Approximate values from a learned model for materials that may not exist

trigonal NiMo2O7 (P-3, trigonal) / ML-r2SCAN+U / estimated dE_g/d ln V: 1.28 eV